Estimates, from a fitted model

# ML-estimated elastic stiffness constant C33 [GPa]
Al6C3P2 [R3m]: 270
Zr0.97Se1.99Te0.01: 42
Ni3Sb2F12: 100
Li9SbAs2: 80
Mn3.48Sn0.52: 170
Si2Mo10Ir3: 450
Re7O3: 575
Ba0.85Sr0.15BrF: 54
Tl2Au5F21: 32
Ir5SiB2: 420